ML-r2SCAN+rVV10 gives amorphous Si₃₁.₈B₅.₆O₄₃.₈N₁₈.₈ (remark: a learned potential made the glass) a per-atom formation energy of -2.24 eV/atom.